Machine-learning estimates, not calculations

Crystal & Method & Remark & Result \\
\hline
P21/m TaSe3(10-1) on Cmcm TaB(010) & ML-predicted r²SCAN+rVV10 & - & work of separation (WoS) 2.5 J/m² \\
Im-3m W(111) on I4/mmm MoSi2(001) & ML-predicted r²SCAN+rVV10 & - & work of separation (WoS) 4.6 J/m² \\
rock salt-type ZrC (110) covered by Ce (001) & ML-predicted r²SCAN+rVV10 & this method has passed no lab check, and failed one on pairs that react & interfacial cleavage energy 3.7 J/m² \\
Th3N4 (0001) on top of cubic ZnS (110) & ML-predicted r²SCAN+rVV10 & - & work of separation (WoS) 0.6 J/m² \\
Co2Si (100) on top of Mo2C (101) & ML-predicted r²SCAN+rVV10 & - & work of separation (WoS) 5.3 J/m² \\
PrScO3 (100) on top of Bi2GeO5 (110) & ML-predicted r²SCAN+rVV10 & - & work of separation (WoS) 1.5 J/m² \\
Pnnm Pd2B(101) on Cmcm Y3Ge4(001) & ML-predicted r²SCAN+rVV10 & - & work of separation (WoS) 2.6 J/m² \\
PaIr3 (100) on top of cubic CdS (100) & ML-predicted r²SCAN+rVV10 & this method failed a lab check: work of separation & work of separation (WoS) 2.8 J/m² \\
TiGe2 (111) on top of BaSnO3 (110) & ML-predicted r²SCAN+rVV10 & this method failed a lab check: work of separation & work of separation (WoS) 1.4 J/m² \\
PdSi (011) on top of Ir (100) & ML-predicted r²SCAN+rVV10 & - & work of separation (WoS) 4.5 J/m² \\
Co2Si (101) on top of HfGe2 (021) & ML-predicted r²SCAN+rVV10 & - & work of separation (WoS) 3.3 J/m² \\
P213 RhSi(100) on Fm-3m ScS(100) & ML-predicted r²SCAN+rVV10 & - & work of separation (WoS) 1.7 J/m² \\
NbGa3 (112) on top of rhombohedral LaAlO3 (11-20) & ML-predicted r²SCAN+rVV10 & this method failed a lab check: work of separation & work of separation (WoS) 1.2 J/m² \\
thortveitite-type Y2Si2O7 (110) covered by Cu3Au (111) & ML-predicted r²SCAN+rVV10 & this method failed a lab check: a work of adhesion's change between two substrates & interfacial cleavage energy 0.9 J/m² \\
Sr3P4 (110) on top of NaCl (110) & ML-predicted r²SCAN+rVV10 & - & work of separation (WoS) 0.6 J/m² \\
N-terminated antiperovskite-type Ti3AlN (001) covered by Cu (001) & ML-predicted r²SCAN+rVV10 & this method has passed no lab check, and failed one on pairs that react & interfacial cleavage energy 2.6 J/m² \\
La(001) on PtSi(011) (MnP structure) & ML-predicted r²SCAN+rVV10 & this method has passed no lab check, and failed one on pairs that react & interfacial cleavage energy 3.1 J/m² \\
Ni3Si (111) on top of MoSi2 (101) & ML-predicted r²SCAN+rVV10 & - & work of separation (WoS) 4.1 J/m² \\
NbGe2 (10-10) on top of RbAlF4 (001) & ML-predicted r²SCAN+rVV10 & this method failed a lab check: work of separation & work of separation (WoS) 0.2 J/m² \\
P4/nmm Ta2Se(001) on Pnma NaMgF3(010) & ML-predicted r²SCAN+rVV10 & this method failed a lab check: work of separation & work of separation (WoS) 0.3 J/m² \\
TiSi2 (111) (C54 type) covered by Be (0001) & ML-predicted r²SCAN+rVV10 & this method has passed no lab check, and failed one on pairs that react & interfacial cleavage energy 1.9 J/m² \\
Ba2PCl (0001) on top of AlF3 (0001) & ML-predicted r²SCAN+rVV10 & - & work of separation (WoS) 0.7 J/m² \\
Ti2GaN (0001) on top of NiSi3P4 (102) & ML-predicted r²SCAN+rVV10 & this method failed a lab check: work of separation & work of separation (WoS) 3.8 J/m² \\
Pd7Se2 (001) on top of RuB2 (110) & ML-predicted r²SCAN+rVV10 & - & work of separation (WoS) 2.9 J/m² \\